# Approximate values from a learned model for real and hypothetical materials (not simulated directly)

ML-r²SCANh predicts that FrNdMg5Al6O16 in P3m1 has a static permittivity of 10.3.